Surrogate-model predictions

- cubic SiC (F4̄3m), vacancy-mediated Re diffusion on the Si sublattice, 3C, charge state +2: surrogate DFT-r2SCAN migration barrier 5.56 eV